Calculated results with some random noise added

We ran approximate HSE06 hybrid DFT on C on O's site next to interstitial Li in monoclinic HfO2 (P21/c) (remark: the host may rearrange around C_O–Li_i(+7); C_O–Li_i(+7) may not be converged; C_O–Li_i(+5) may not be converged) and found that its (5+/7+) defect level above the top of the valence band is 1.92 eV. We ran approximate HSE06 hybrid DFT on the Ga_Al-Cu_i complex in alpha-alumina (R-3c) and found that its E_bind ((Ga_Al-Cu_i)[3+] formed from Ga_Al[0] + Cu_i[3+], energy cost of separating the pair) is -0.19 eV.